Machine-learning estimates, not calculations

At the estimated r2SCAN+rVV10 level, the BaGeF6(01-12)/Rb2SnCl6(110) interface shows a work per unit area to separate the interface into two free surfaces of 0.31 J m⁻².
At the estimated r2SCAN+rVV10 level, the KCl(100)/ZnTiO3(0001) interface shows a work per unit area to separate the interface into two free surfaces of 0.68 J m⁻².
According to estimated r2SCAN+rVV10, Fm-3m Pt(100) on Pnma NiSi(111) has a work per unit area to separate the interface into two free surfaces of 4.79 J m⁻².
According to estimated r2SCAN+rVV10, R-3c LaCuO3(10-14) on Pnma LaGaO3(100) (remark: this method failed a lab check: work of separation) has a work per unit area to separate the interface into two free surfaces of 2.71 J m⁻².
According to estimated r2SCAN+rVV10, the Sr3SnO(100)/ZrH2(112) interface has a work per unit area to separate the interface into two free surfaces of 1.91 J m⁻².
At the estimated r2SCAN+rVV10 level, the Cu3Au(100)/SnTe(111) interface (remark: this method failed a lab check: work of separation) shows a work per unit area to separate the interface into two free surfaces of 1.38 J m⁻².
At the estimated r2SCAN+rVV10 level, the ScGe2(010)/CoSn2(100) interface shows a work per unit area to separate the interface into two free surfaces of 1.7 J m⁻².
According to estimated r2SCAN+rVV10, the TiAl3(001)/Sr3P4(110) interface (remark: this method failed a lab check: work of separation) has a work per unit area to separate the interface into two free surfaces of 1.53 J m⁻².
According to estimated r2SCAN+rVV10, Fd-3m TiW(100) [bcc (100)] on F-43m GaSb(100) (remark: this method failed a lab check: work of separation) has a work per unit area to separate the interface into two free surfaces of 2.91 J m⁻².
According to estimated r2SCAN+rVV10, the GeF2(101)/ZrSe2(0001) interface has a work per unit area to separate the interface into two free surfaces of 0.2 J m⁻².
According to estimated r2SCAN+rVV10, a Na(110) coating on B-terminated MgB2(0001) (remark: this method has passed no lab check, and failed one on pairs that react) has a reversible work per unit area to separate the interface into two free surfaces of 2.22 J m⁻².
At the estimated r2SCAN+rVV10 level, the TaTe2(20-1)/TaB2(0001) interface shows a work per unit area to separate the interface into two free surfaces of 1.58 J m⁻².